Estimates, from a fitted model

# ML-estimated elastic constant C33 [GPa]; ML-estimated thermal conductivity [W/(m K)]
Ge$_{0.68}$Sn$_{0.32}$ (P6$_3$/mmc) = 114 9.8
Mg$_{0.93}$Mn$_{0.07}$O$_2$H$_2$ = 51 10.2
K3HCr2O8 = 45.6 1.58
C$_3$Bi$_4$ = 59 6.3
Tm$_{0.96}$Sc$_{0.04}$AgS$_2$ (thulium scandium silver sulfide) = 103 0.84
CsMn0.97Cd0.03Cl3 = 52 0.87
Ni2BiI2F5 = 42.0 1.27
Sr(HO)2 = 35.5 8.1
CaIF (P4/nmm) = 19.8 2.31
KBiF4 = 65 1.03
Mn3Bi2 = 95 1.95
Ta5SiC2 = 445 20.7
Ba(SiPd)$_2$ = 94 16.5
Mg$_{0.99}$Mn$_{0.01}$O$_2$H$_2$ = 48.8 15.7
Ta$_{0.7}$Nb$_{0.3}$Te$_2$ (tantalum niobium telluride) = 111 3.14
intermetallic KNi$_3$ = 122 19.9